Estimates, from a fitted model

# ML-estimated bandgap [eV]; ML-estimated volume per atom [Å³]; ML-estimated total thermal conductivity [W/(m K)]
LiNdTiO4 = 3.93 11.89 2.01
Ba2SiO3F2 (No. 129) = 6.63 16.23 2.17
CaO4Zn3 = 3.52 12.87 6.7
Rb2SnBr3I3 = 1.62 38.9 0.439
Na2Sn2Se5 = 1.99 27.8 0.83
Pd2SnI4 = 1.36 32.2 0.70
Yb0.7Lu0.3VO4 = 3.68 12.94 4.18
Cs4Mg(SiSe3)2 = 2.99 34.5 0.494
Zn6Se0.05S4.95Cl2 = 2.80 20.7 2.01
AgInGeO4 = 2.77 13.82 2.56
Al3.89C2.32N0.68 (No. 166) = 2.20 11.16 12.1
AgBaF3 = 4.38 17.26 1.19
Cd0.19Hg0.81Te = 0.12 33.7 0.94
LaAgTe2 = 1.18 30.2 0.90
MgS0.63Se0.37 = 4.71 18.81 4.00
Ga2SnSiS6 = 2.45 22.9 1.11
SrZn0.3Cd0.7SiS4 = 3.66 23.3 1.01
Ga0.9KAl0.1O2 = 4.82 15.19 3.40
K4SrV2Se8 = 1.48 29.9 0.72
In6As0.6Sb0.4P5 = 1.07 26.2 10.6
PbFeO2I = 1.98 20.8 1.82
CaNaAl5O9 = 6.16 12.35 3.48
Cd2SiTe2S2 = 2.18 27.1 0.87
Sm3Sc2Ga3O12 = 4.81 12.72 4.22
Ga2Ge1.9Si0.1Te15C12N12 = 2.16 25.9 1.97
Sc2Mg0.25Hg0.75S4 (Fd-3m) = 1.86 21.8 2.04
As0.73P0.27 = 0.22 21.5 6.5
Ba0.99Sr0.01LaFeO4 = 2.46 14.72 2.87
In0.88TaNi0.12O4 = 4.47 11.86 4.46
Rb3Zr2Ta5O18 = 3.97 15.05 1.46
GdAl3Y4O12 = 6.59 12.13 3.62
Li0.032Cu0.288Bi2Se3 (R-3m) = 0.65 27.8 0.63